Estimates, from a fitted model

Each compound, then its ML-estimated band gap [eV]
In₈S₂.₃Te₁₂.₇ | 1.08
NiO₀.₈₅S₀.₁₅ | 2.66
Te₀.₇Se₀.₃ | 0.71
MgNa₂K₂F₆ | 10.18
W0.96Te0.04Se2 (P63/mmc) | 1.56
Gd₂Ba₂Se₅ (Pbca) | 2.19
AgFeP₂S₆ | 1.65
CuGa₅Eu₄Te₁₂ | 1.02
Al₂EuAs₂ | 0.76
LiBa₂Sb₃TeS₆ | 1.55
Ga₉NaSe₁₄Sn₂Te₂ | 2.15
YKCs₂Cl₆ | 6.84
Ni₀.₇₀₇₂Zn₀.₂₃₅₇O | 3.51
Zn₅Mn₄As₆ | 0.89
Sn₀.₆Pb₀.₄Se | 0.20
CaBa₂N₂ | 1.41
PdRb₂Br₄Cl₂ | 1.59
Mg₃LaP₃ | 1.12
InZnCsTe₃ | 1.86
K₅Na₀.₃Li₁.₇NdF₁₀ | 9.58
N₂H₈NiCl₂Br₂ | 3.24
GaKSiSe₄ | 2.94
Ba₀.₉₄Ge₀.₀₆Se | 3.01
Bi₀.₄₆Sb₁.₅₄Se₂.₅S₀.₅ (Pnma) | 1.03